Surrogate-model predictions.

ML-DFT-r2SCAN gives Sc₄GeTe₂Se [P2/m, #10] a resistivity times mean free path of 21.4 ×10⁻¹⁶ Ω m².
ML-DFT-r2SCAN gives iron arsenide [P6₃/mmc, #194] a resistivity times mean free path of 24.8 ×10⁻¹⁶ Ω m².